Surrogate-model predictions

| crystal | case | method | binding energy with the Fermi level at the conduction band's bottom [eV] |
|---|---|---|---|
| quartz-type GeO2 | C on Ge's site next to interstitial O | ML-estimated HSE06 | 0.49 |